Machine-learning estimates, not calculations

4H-SiC, C(i)–Pt(Si) complex by ML-estimated HSE06 => Eb (neutral defects, energy cost of separating the pair) 2.76 eV
monoclinic HfO2, Ti(Hf)–Hf(O) complex by ML-predicted HSE06 => Eb (Hf(O)^•••••• + Ti(Hf)^× ⇌ (Hf(O)–Ti(Hf))^••••••, energy cost of separating the pair) 1.19 eV
theta-Al2O3 in C2/m, Ge on Al's site next to Zr on Al's site by estimated HSE06 => Eb (Ge(Al)^• + Zr(Al)^• ⇌ (Ge(Al)–Zr(Al))^••, energy cost of separating the pair) -0.48 eV
beta-Si3N4, C(i)–Cd(Si) complex by ML-estimated HSE06 => Eb (Cd(Si)′ + C(i)^• ⇌ (Cd(Si)–C(i))^×, energy cost of separating the pair) 2.72 eV